Machine-learning estimates, not calculations

ML-predicted r2SCAN+rVV10 run on Fm-3m YP(100) on P-3m1 La2O2S(01-11) (remark: this method failed a lab check: work of separation) finished: separation work = 1.19 J/m²